Formula, Symmetry, Theory, Remark, Result
In0.75Al0.25As/AlAs on InP(001), -, ML-HSE06 + SOC, this method failed a lab check, electron barrier from In0.75Al0.25As into AlAs 0.44 eV
amorphous B58Si22Zr20 oxynitride with 49% N, -, ML-r2SCAN+rVV10, a learned potential made the glass, elastic modulus (E) 100 GPa
Hg1 Ru6 Se1 Ta12, #22, ML-DFT (r2SCAN), -, modulus of elasticity in shear 80 GPa
Ge1 Ra4 S8 Si1, #26, ML-r2SCAN+rVV10, -, electron band mass 0.78 m0